Rough figures, taken from calculations and perturbed at random

Calculations on the C_Si-F_C pair in 4H-SiC (space group P63mc) with approximate HSE06 yield a binding energy associated with C_Si(0) + F_C(-1) → C_Si–F_C(-1) of 2.83 eV.

With approximate HSE06, we obtain for the V_Si defect paired with substitutional S on the O site at nearest-neighbour distance in quartz (SiO2) (space group P3221) (remark: S_O(+2) may not be converged; the host may rearrange around S_O(+2)) an association energy for S_O(+2) + v_Si(0) → S_O–v_Si(+2) of 12.64 eV.

With approximate HSE06, we obtain for the Mg_Hf-V_O pair in Hf0.5Zr0.5O2 in hafnia's polar orthorhombic form, with Hf and Zr in alternate (001) planes a transition level above valence band (-1/-2) of 4.05 eV.

Calculations on F on O's site next to a vacancy of O in zircon, ZrSiO4 with approximate HSE06 yield a -1/-2 level relative to the VBM of 5.11 eV.

Calculations on the Ge_Si-Cr_i complex in silicon with approximate HSE06 yield a complex binding energy with E_F at the conduction band's bottom of -0.06 eV.

Calculations on the S_O-Ga_i pair in beta-Ga2O3 (space group C2/m) with approximate HSE06 (remark: at or just beyond a band edge in HSE06) yield a location of ε(+1/-1) above the valence band edge of 4.89 eV.

With approximate HSE06, we obtain for Be on Al's site next to Te on As's site in B3 AlAs a binding energy of the neutral pair of 2.66 eV.

Calculations on Ca on Al's site next to Ge on Al's site in alpha-Al2O3 (space group R-3c) with approximate HSE06 yield a ε(+1/0) referenced to the valence band edge of 0.42 eV.

Calculations on the Hf-on-Y substitution adjacent to the V_Y defect in cubic Y2O3 with approximate HSE06 yield a binding energy with pair and constituents neutral of 3.49 eV.

With approximate r2SCAN, we obtain for Ge atom at an interstitial site with charge 0 in C (diamond-cubic, unpaired electrons: 2) (remark: If the spin changes on the way, to 0 unpaired electrons, the barrier in r2SCAN could be as low as 7.22 eV, or lower if opposite spins part; If the spin changes on the way, to 0 unpaired electrons, the barrier in HSE06 could be as low as 7.20 eV, or lower if opposite spins part) a migration enthalpy (in all three dimensions) of 7.75 eV.

With approximate HSE06, we obtain for a H interstitial beside Ta replacing a Hf atom in polar orthorhombic HfO2 a thermodynamic charge transition level (+2/0) from the valence band of 3.71 eV.

Calculations on the nearest-neighbour pair of P substituting for N and a single Sc atom replacing Ga in wurtzite GaN (space group P63mc) with approximate HSE06 (remark: P_N–Sc_Ga(+6) can rearrange into a lower defect; P_N–Sc_Ga(+6) may not be converged) yield a binding energy of the complex formed via P_N(+1) + Sc_Ga(0) + 5 h⁺ → P_N–Sc_Ga(+6) of 0.55 eV.

With approximate HSE06, we obtain for the Nb_W-P_Se complex in 2H-WSe2 (space group P63/mmc) a binding energy (positive if they attract) (Nb_W(-1) + P_Se(0) + h⁺ → Nb_W–P_Se(0)) of -0.31 eV.

Calculations on the Mg_In-N_P pair in zinc-blende InP (space group F-43m) with approximate HSE06 yield a fixed-charge binding energy (q = -1) of 0.19 eV.

With approximate HSE06, we obtain for tellurium replacing a phosphorus atom paired with a V_Ga vacancy in zinc-blende GaP (remark: v_Ga can rearrange into a lower defect) a binding energy of the complex formed via Te_P(+1) + v_Ga(-2) → Te_P–v_Ga(-1) of 1.65 eV.

With approximate HSE06, we obtain for B on Si's site next to interstitial F in SiGe, ordered as zinc blende (the real alloy is random) (remark: B_Si–F_i(0) can rearrange into a lower defect; B_Si–F_i can rearrange into a lower defect; B_Si(-1) can rearrange into a lower defect; F_i(+1) can rearrange into a lower defect; F_i can rearrange into a lower defect) a pair binding energy at total charge 0 of 0.54 eV.